Q: What does an ML model of the study of adsorption in HSE06+D4 (starting from r2SCAN's structures) give for the (111) facet of cubic YPd$_{3}$ (Pm$\bar{3}$m, no. 221)?
A: The energy change on oxygen adsorption using the HSE06 hybrid functional with Grimme's D4 dispersion is 0.37 eV.